Compound, Space group, Case, Method, Lattice thermal conductivity κ_pure of isotopically pure material [W/m·K]
Ba2SrCuAu2F14, C2/c, at 300 K, ML-r2SCAN+U, 0.97
orthorhombic Br1 Cl2 Fe3 O3, Pmmn, at 300 K, ML-r2SCAN, 4.6